According to ML-r²SCAN, quasi-harmonic to first order, Hf2TiN3 in I4/mmm, no. 139 has an average linear CTE at 300 K (r2SCAN) of 7 ppm/°C.
At the ML-r²SCAN, quasi-harmonic to first order level, RbKLiTlF6 in F-43m, no. 216 shows an average linear CTE at 300 K (r2SCAN) of 35 ppm/°C.
At the ML-r²SCAN, quasi-harmonic to first order level, Mn6Y2Al4O15 in C2, no. 5 shows an average linear CTE at 300 K (r2SCAN) of 7 ppm/°C.
According to ML-r²SCAN, quasi-harmonic to first order, ScP in Fm-3m has an average linear CTE at 300 K (r2SCAN) of 10 ppm/°C.